Ir(001) on top of fluorite-structured BaF2(110) | ML-r2SCAN+rVV10 (remark: this method failed a lab check) | W_sep 0.6 J m-2
Na(110) on top of V-terminated A15-structured V3Si(001) | ML-r2SCAN+rVV10 (remark: this method failed a lab check) | W_sep 1.3 J m-2